Neural-network predictions for possibly hypothetical materials (not simulated directly).

[ML-r²SCAN+rVV10 with HSE06 band edges] VSe2 contact to monolayer MoS2 (remark: this method failed a lab check): φBn = 0.99 eV
[ML-r²SCAN] crystalline Mo3Ru on amorphous ZrO2 with 7 O/nm² between them (remark: a learned potential made the glass): unrelaxed Wad = 2.68 J/m²
[an ML model of an optimally tuned hybrid] SrTi3O7 in Pm: estimated band gap = 4.73 eV
[ML-HSE06] potassium tantalum nitride K3Ta4N8 in #81: estimated band gap = 0.10 eV
[ML-r²SCAN+rVV10] bilayer ScAgP2Se6 (remark: this method failed a lab check): work of separation = 0.253 J/m²
[ML-r²SCAN+rVV10 with HSE06 band edges] DyH2(110) [Fm-3m] contact on YNiSb(110) [F-43m] (remark: this method failed a lab check; 4f levels left out): φBn = 0.14 eV
[ML-r²SCAN+rVV10 with HSE06 band edges] CdS(110) [F-43m]/BaZnOS(010) [Cmcm] heterojunction: band offset VBM(CdS) − VBM(BaZnOS) = 0.19 eV
[ML-r²SCAN] niobium iron osmium antimonide Nb2FeOsSb2 in #160, temperature: 300: directionally averaged lattice thermal conductivity κl at 300 K for a monoisotopic composition (Peierls–Boltzmann equation, r2SCAN) = 20.5 W/m·K
[ML-r²SCAN] crystalline MoTl on amorphous HfSiO4 (remark: a learned potential made the glass; this method failed a lab check): effective metal work function = 4.18 eV
[ML-r²SCAN+rVV10 with HSE06 band edges] Bi2OS2 in #129, Pr_Bi, growth conditions giving the lowest defect formation energy (remark: further charges may be stable): midgap formation energy = 0.36 eV
[ML-r²SCAN] sodium strontium rhenium nitride NaSr2ReN4 in #11: effective hole mass = 3.05 m_0
[ML-r²SCAN+rVV10] Ni(100) contact to monolayer PdS2: work per unit area to rigidly separate the interface = 2.70 J/m²
[ML-HSE06+SOC] Si1−xGex (x = 0.75)/Si1−xGex (x = 0.65625) interface, coherently strained to (001)-oriented Si0.75Ge0.25 (remark: this method failed a lab check): band offset CBM(Si0.34375Ge0.65625) − CBM(Si0.25Ge0.75) = -0.04 eV
[ML-r²SCAN] barium titanium niobium oxide BaTiNb2O8 in #12: low-frequency dielectric constant = 18.8
[ML-r²SCAN] cobalt chromium selenide CoCrSe3 in #36: Drude plasma frequency = 1.82 eV
[ML-r²SCAN+rVV10] lithium nickel telluride Li3Ni4Te in #139: estimated band gap = 0.00 eV